Surrogate-model predictions

compound  functional  remark  work of separation [J/m²]
Sr(111) on YAlO3(100) (orthorhombic perovskite structure)  ML-r2SCAN+rVV10  this method failed a lab check: a work of adhesion's change between two substrates  1.06
TaB2(10-12) on a MnPd(001) substrate  ML-r2SCAN+rVV10  -  4.32
Ni2In3(01-11) on a tetragonal YSi2(103) substrate  ML-r2SCAN+rVV10  -  1.71
I-43m Li3NbO4(100) on P-43n Ag3PO4(100)  ML-r2SCAN+rVV10  -  0.84